Estimates for ideal, clean interfaces

crystal, functional, remark, work of separation [J/m²]
P4/mmm TiAl (101)/Imm2 Cu₂GeTe₃ (121) interface, ML-predicted r2SCAN+rVV10, -, 1.99
C2/m Pt₃Si (110)/P-3m1 SnS₂ (0001) interface, ML-predicted r2SCAN+rVV10, this method failed a lab check: work of separation, 0.92
P-62m TaN (10-10)/R-3m Al₄C₃ (0001) interface, ML-predicted r2SCAN+rVV10, this method failed a lab check: work of separation, 2.86
P6/mmm ZrB₂ (11-20)/Pca2₁ HfO₂ (100) interface, ML-predicted r2SCAN+rVV10, this method failed a lab check: work of separation, 2.32
Co(0001) on Mo2N(001) (anti-anatase structure), ML-predicted r2SCAN+rVV10, "this method has passed no lab check, and failed one on pairs that react", 3.66
Al (001)/ZnWO₄ (010) (wolframite type) interface, ML-predicted r2SCAN+rVV10, this method failed a lab check: a work of adhesion's change between two substrates, 1.08
P63/mmc Co(0001) on R-3m YOF(0001), ML-predicted r2SCAN+rVV10, this method failed a lab check: work of separation, 0.47
P4₁2₁2 Ti₅Si₄ (001)/P2₁2₁2₁ KAs (001) interface, ML-predicted r2SCAN+rVV10, this method failed a lab check: work of separation, 1.09
P4₂/mnm IrO₂ (100)/Cmcm TaB (010) interface, ML-predicted r2SCAN+rVV10, -, 5.79
C2/m TaSb₂ (001)/F-43m CdS (110) interface, ML-predicted r2SCAN+rVV10, this method failed a lab check: work of separation, 1.68
R32 Ni₃S₂ (01-12)/Pa-3 CuS₂ (100) interface, ML-predicted r2SCAN+rVV10, -, 1.84
CuPd (110)/TiB (210) (FeB type) interface, ML-predicted r2SCAN+rVV10, "this method has passed no lab check, and failed one on pairs that react", 4.05
P6/mmm NbAu2(10-10) on C2/m As2Te3(001), ML-predicted r2SCAN+rVV10, this method failed a lab check: work of separation, 2.86
R-3 ZnGeO₃ (0001)/Fm-3m Ar (100) interface, ML-predicted r2SCAN+rVV10, -, 0.16
C2/m CuAl (11-2)/P4/nmm LaOBr (001) interface, ML-predicted r2SCAN+rVV10, this method failed a lab check: work of separation, 0.32
P6₃/mmc Ru (0001)/P6₃mc InN (0001)B interface, ML-predicted r2SCAN+rVV10, this method failed a lab check: work of separation, 3.38
P4₂/mnm MoO₂ (001)/Pm-3m TbMg (100) interface, ML-predicted r2SCAN+rVV10, -, 3.82
Fm-3m Ag (110)/Pbam PbZrO₃ (001) interface, ML-predicted r2SCAN+rVV10, this method failed a lab check: work of separation, 0.95
Fd-3m YRh2(100) on P-43m Cu3TaTe4(100), ML-predicted r2SCAN+rVV10, this method failed a lab check: work of separation, 1.64
I4₁/amd YSi₂ (001)/P-3m1 AgScSe₂ (0001) interface, ML-predicted r2SCAN+rVV10, this method failed a lab check: work of separation, 1.29
P6/mmm BaAg₅ (10-10)/I4/mmm Y₂BiO₂ (103) interface, ML-predicted r2SCAN+rVV10, -, 1
P4/nmm ZrSiS (001)/Pm-3m LiTl (110) interface, ML-predicted r2SCAN+rVV10, -, 0.79
Pm-3n Cr₃Si (111)/Pnma CaSc₂O₄ (100) interface, ML-predicted r2SCAN+rVV10, this method failed a lab check: work of separation, 1.7
Im-3m Cs(100) on Pm-3m SrMg(110), ML-predicted r2SCAN+rVV10, -, 0.37